Machine-learning estimates, not calculations

CaPtO₃(110) on a MgSe₂(110) substrate | ML-predicted r²SCAN+rVV10 | work of separation: 1.82 J/m²
TaIr₃(100) on a W₂B(001) substrate | ML-predicted r²SCAN+rVV10 | work of separation: 7.26 J/m²
BaMoO₃(100) on an In₆S₇(101) substrate | ML-predicted r²SCAN+rVV10 (remark: this method failed a lab check: work of separation) | work of separation: 1.05 J/m²
RuB₂(001) on a cubic ZnS(110) substrate | ML-predicted r²SCAN+rVV10 (remark: this method failed a lab check: work of separation) | work of separation: 1.48 J/m²
Ca₃BiN(110) on a GaPO₄(101̄2) substrate | ML-predicted r²SCAN+rVV10 | work of separation: 1.86 J/m²
Nb₃B₄(001) on a Sr₂Nb₅O₉(001) substrate | ML-predicted r²SCAN+rVV10 | work of separation: 2.2 J/m²
R-3m RbErS2(0001) on P63mc InN(0001)A | ML-predicted r²SCAN+rVV10 | work of separation: 0.5 J/m²
Ta₂Ni(110) on an AlAsO₄(0001) substrate | ML-predicted r²SCAN+rVV10 (remark: this method failed a lab check: work of separation) | work of separation: 3.76 J/m²
Nb₃Pt(110) on a ferroelectric orthorhombic HfO₂(110) substrate | ML-predicted r²SCAN+rVV10 (remark: this method failed a lab check: work of separation) | work of separation: 2.99 J/m²
TiSi₂(010) (Cmcm) on a CaAg(111) substrate | ML-predicted r²SCAN+rVV10 | work of separation: 1.88 J/m²
NbSi₂(0001) on a Sr₄As₂O(101) substrate | ML-predicted r²SCAN+rVV10 (remark: this method failed a lab check: work of separation) | work of separation: 1.39 J/m²
Pnnm CuSe2(101) on Cmce P(010) | ML-predicted r²SCAN+rVV10 (remark: this method failed a lab check: work of separation) | work of separation: 0.3 J/m²
CoSn(0001) on an InAs(100) substrate | ML-predicted r²SCAN+rVV10 (remark: this method failed a lab check: work of separation) | work of separation: 2.43 J/m²
MoB₂(101̄4) on a SiB₃(110) substrate | ML-predicted r²SCAN+rVV10 (remark: this method failed a lab check: work of separation) | work of separation: 3 J/m²
β-Co(100) on a ThRh₃(100) substrate | ML-predicted r²SCAN+rVV10 | work of separation: 4.77 J/m²
Y₂C(101̄4) on a HgIn(011̄2) substrate | ML-predicted r²SCAN+rVV10 | work of separation: 1.85 J/m²
P63/mmc TaS2(0001) on P6/mmm ScB2(10-11) | ML-predicted r²SCAN+rVV10 | work of separation: 2.03 J/m²
TmAu(110) on a BeSe(110) substrate | ML-predicted r²SCAN+rVV10 (remark: this method failed a lab check: work of separation) | work of separation: 1.37 J/m²
Fm-3m Mg2Sn(111) on P63mc PbI2(0001) | ML-predicted r²SCAN+rVV10 | work of separation: 0.34 J/m²
Fe₃Al(100) on a Ba₃In₂O₆(001) substrate | ML-predicted r²SCAN+rVV10 (remark: this method failed a lab check: work of separation) | work of separation: 1.39 J/m²
V(110) on a NiAs(101̄1) substrate | ML-predicted r²SCAN+rVV10 | work of separation: 4.1 J/m²
cubic TaN(100) on an YSe(100) substrate | ML-predicted r²SCAN+rVV10 | work of separation: 1.22 J/m²
Mo₃Ga(100) on a NaHF₂(011̄2) substrate | ML-predicted r²SCAN+rVV10 (remark: this method failed a lab check: work of separation) | work of separation: 0.89 J/m²
YH₂(111) on a body-centered cubic W(100) substrate | ML-predicted r²SCAN+rVV10 | work of separation: 3.05 J/m²